A machine-learned model estimated all of the following values to approximate the stated functional; they are not calculations or measurements. Some random noise has been added.

With exchange and correlation described by ML-HSE06, the binding energy (positive if they attract) (between neutral defects) for the Pd-F pair (Pdᵢ–Fᵢ) in diamond-cubic Ge is 0.43 eV.
Property: relaxed work of separation (impurity left on the energetically preferred surface); system: the Al (111)/V-terminated aluminium diboride-type VB2 (0001) junction incorporating N at 0.67 monolayer coverage (remark: this method has passed no lab check, and failed one on pairs that react); ML-r2SCAN+rVV10 value: 3.05 J/m².
The ML-r2SCAN+rVV10 result for the relaxed separation energy per unit area of Cd (0001) on lithium niobate-type LiNbO3 (11-20) with an amount of S equivalent to 1 ML where the two meet (remark: this method failed a lab check: a work of adhesion's change between two substrates) is 0.17 J/m².
ML-r2SCAN predicts the segregation energy (minimum dopant energy over interface sites minus its energy within the semiconductor) for one Au atom in an interstitial position at the interface of TiCr2 on Si (111) (remark: an idealized interface) to be -2.15 eV.
Next is the vacancy–scandium complex (Va_Cd–Scᵢ) in zinc-blende CdTe (F4̄3m, cubic), where ML-HSE06 puts the Eb (energy released on pairing) for neutral pair from neutral constituents at about 3.3 eV.
The ML-r2SCAN data give the interfacial work of separation (both surfaces relaxed, impurity retained by the one that binds it more strongly) for Al3Sc (111) deposited over Cr at 0.20 monolayer coverage on TiSi2 (111) (C54 type) (remark: not checked against measurements) as 2.50 J/m².
